Surrogate-model predictions for materials that may not exist

We ran ML-r²SCAN on the (001) surface of PtMn in I4/mmm and found that its work function is 4.55 eV.